Approximate values: calculated results with some random noise added.

The approximate DFT-HSE06 functional places the binding energy Eb (neutral defects, isolated defects minus complex) for P on S's site next to a vacancy of S in 2H-MoS2 (P63/mmc) at about 0.49 eV.
Within the approximate DFT-HSE06 approximation, the ε(-/3-) − Ev for a Ta-on-Hf substitution (TaHf) in polar orthorhombic HfO2 (Pca21) (remark: some electrons of Ta_Hf(-3) may be the host's own) takes the value 5.46 eV.
When Si hopping between interstitial positions in zinc-blende SeZn (q=+2) is treated with approximate DFT-r2SCAN, the barrier to long-range migration in three dimensions is 0.79 eV.
Result for the Si-vacancy pair (SiLa–VLa) in hexagonal La2O3 (P-3m1) (remark: the host may rearrange around Si_La–v_La(+1); the host may rearrange around Si_La–v_La(0); Si_La–v_La can rearrange into a lower defect), approximate PBE0 level, metastable ε(+/0) − Ev: 2.3 eV.
Within the approximate DFT-r2SCAN approximation, the unrelaxed work of adhesion for MnRu on amorphous Al2O3 (remark: a learned potential made the glass) takes the value 1.70 J/m2.
Turning to migration of the B(Ga)–Vac(Ga) pair in zinc-blende GaSb (q=-3), the approximate DFT-HSE06 maximum saddle-point energy of jumps in which the solute moves amounts to 2.61 eV.
Turning to AlGaP (Al content 75%)/AlGaP (Al content 43.75%) on a (001) GaP substrate, the approximate HSE06 + spin-orbit coupling conduction band discontinuity ΔEc (positive if higher in Al0.4375Ga0.5625P) amounts to 0.10 eV.
For the valence band discontinuity ΔEv (positive if higher in HfSe2) of monolayer Mo0.25W0.75Te2 stacked on monolayer HfSe2 (remark: unreliable, as it has next to no gap; this method failed a lab check: barrier for holes), approximate r2SCAN+rVV10 with HSE06 band edges yields about -1.13 eV.
Question: For the Ga-Ga pair (GaSi–GaSi) in zinc-blende Si0.5Ge0.5 (F-43m, compositionally ordered alloy), what is the relative energy of the most stable configuration found at 5.55 Å separation (q = -2, closest pair set to zero) in approximate DFT-r2SCAN? Answer: about -0.23 eV.
The approximate DFT-HSE06 prediction for the impurity energy in bulk germanium relative to bulk silicon of S in place of Ge or Si at the interface of Ge on Si(001) (1.69×10¹⁴ per cm²) is about 0.00 eV.
Entry for cubic MgS (100)/cubic HfO2 (111): approximate r2SCAN+rVV10 with HSE06 band edges valence band discontinuity ΔEv (positive if higher in MgS) = about 1.94 eV.
Approximate DFT-HSE06 metastable ε(2-/3-) − Ev for the Ga-N pair (Ga(Al)–N(i)) in wurtzite AlN: about 4.5 eV.
Method: approximate DFT-HSE06; property: migration barrier Em in the [0 1 0] direction; structure: Pd hopping between interstitial positions in β-Ga2O3 (q=+2); value: 1.20 eV.
According to approximate DFT-HSE06, the binding energy Eb (neutral defects, isolated defects minus complex) for the Sn-vacancy pair (SnSi–VO) in α-quartz O2Si (P3221) equals 1.87 eV.
Modelling migration of the Zn(Ga)–Vac(Ga) pair in β-Ga2O3 (q=-4) (remark: The guest and the vacancy have formal charges of one sign, so they may repel, and be kept together only by the definition) with approximate DFT-r2SCAN, one finds that the migration barrier Em in the [0 0 1] direction is about 2.28 eV.
